Surrogate-model predictions

## HfSiO4 (space group I41/amd), Ga on O's site next to a vacancy of O
surrogate HSE06 hybrid DFT results
remark: shallow levels aren't counted
(2+/1+) defect level below the bottom of the conduction band: 4.51 eV

## monoclinic ZrO2, zinc replacing zirconium complexed with gallium replacing oxygen
ML-predicted HSE06 hybrid DFT results
remark: shallow levels aren't counted
(5+/3+) defect level above the top of the valence band: 0.48 eV

## Al, migration of the Ba_Al–Va_Al pair
ML-r2SCAN meta-GGA results
migration barrier: 1.42 eV

## bixbyite Sc2O3, vacant oxygen site complexed with yttrium replacing scandium
surrogate HSE06 hybrid DFT results
remark: shallow levels aren't counted
(2−/3−) defect level below the bottom of the conduction band: 0.01 eV

## rutile SnO2 (space group P42/mnm, #136), scandium replacing tin complexed with gallium replacing tin
ML-HSE06 hybrid DFT results
binding energy of the complex (energy cost of separating the pair) for (Ga_Sn-Sc_Sn)^• formed from Ga_Sn^• + Sc_Sn^×: 0.85 eV

## hexagonal La2O3 (space group P-3m1, #164), hydrogen at an interstitial site complexed with tin replacing lanthanum
ML-HSE06 hybrid DFT results
remark: shallow levels aren't counted
(2−/4−) defect level above the top of the valence band: 4.94 eV

## GaSb, migration of the Sn_Ga–Va_Ga pair, doubly positive
ML-predicted r2SCAN meta-GGA results
migration barrier: 1.92 eV

## β-Si3N4, manganese replacing silicon complexed with beryllium replacing silicon
ML-estimated HSE06 hybrid DFT results
binding energy of the complex (energy cost of separating the pair) for (Be_Si-Mn_Si)′′ formed from Be_Si′′ + Mn_Si^×: 0.4 eV